Crystal & Space group & Functional & Largest longitudinal g [mV m/N] \\
\hline
Y15GdO24 & C2 & ML-r2SCAN and HSE06 & 1 \\